Estimates, from a fitted model

ML-estimated elastic constant c44 [GPa]:
CdCe3Cs4F18 11
SrZrV2O8 38
PtMo2O8 30
Nb2.32Co10.68 100
Co11HO17 90
Pd0.95Ta0.05 80
Sm0.08Ce0.92B6 75
Ni2TaO2N 75
Mg0.87Mn0.13O (Fm-3m) 130
Se8Hg 16
Ni17Lu2 90
Fe0.14Ni0.86 (Fm-3m) 130
CaNaF3 27
Fe0.92Pd0.08 110
Mg0.26Zn0.74O (P63mc) 41
Tc0.55Fe0.45 130
NbAsO4 31
Mo3In6.63Ge0.37 (Im-3m) 57
SbI5 7.1
Al2.397Mn0.588O3.68S0.32 (Fd-3m) 90
Al3Tb 68
RhGa0.03Al0.97 120
TaZrNb 26
CuSi2 55
Rb2TeF6 10
Mg0.1Be0.9S 64
Nb0.3Mo0.7 (Im-3m) 80
Cu5Ga3F19 41
GeC 180
RhCO3 62
Dy10Se19 (P42/n) 36
CrCoFe 120